Task: estimate the ML-r²SCAN+rVV10 result for a (010)-oriented surface of TlGe2F5 (space group P21/c).
Answer: ionization energy 6.47 eV

Q: What does ML-r²SCAN with HSE06 band edges give for the ZrCr2/BAs (001) interface (remark: this method failed a lab check)?
A: The barrier height ΦBn is 1.00 eV.